Estimated by a model fitted to DFT

Calculations on hexagonal ZnO(11-20) with an orthorhombic Ge2ON2(110) overlayer with ML-r²SCAN+rVV10 yield a work of separation of 2.27 J/m². With ML-r²SCAN+rVV10, we obtain for monoclinic As2S3(010) with a rhombohedral CsGeI3(11-20) overlayer a work of separation of 0.19 J/m². With ML-r²SCAN+rVV10, we obtain for orthorhombic Ag3Sn(001) with a cubic MgAg(100) overlayer a work of separation of 1.68 J/m². With ML-r²SCAN+rVV10, we obtain for chalcopyrite CuAlTe2(103) with a B2 TiTc(100) overlayer (remark: this method failed a lab check: work of separation) a work of separation of 2.91 J/m². With ML-r²SCAN+rVV10, we obtain for Pm-3m SrHg(110) on P-3m1 CaMg2Sb2(0001) (remark: this method failed a lab check: work of separation) a work of separation of 0.94 J/m². With ML-r²SCAN+rVV10, we obtain for the fluorite-structured ThO2(111)–Sc(0001) interface (remark: this method failed a lab check: a work of adhesion's change between two substrates) a work of separation of 1.54 J/m². Calculations on orthorhombic PtF4(010) with an orthorhombic PbO(100) overlayer with ML-r²SCAN+rVV10 yield a work of separation of 0.69 J/m². Calculations on orthorhombic CoAsS(010) with a tetragonal TiGa3(001) overlayer with ML-r²SCAN+rVV10 (remark: this method failed a lab check: work of separation) yield a work of separation of 2.44 J/m².